At the ML-r2SCAN level, cubic platinum indium gallium oxide PtIn6Ga2O8(1 1 0) surface [Fm-3m] shows an estimated surface gap of 0.75 eV.
At the ML-r2SCAN level, orthorhombic praseodymium holmium selenide PrHo3Se6 [Ibam] shows a largest gap in the phonon spectrum of 0 cm^-1.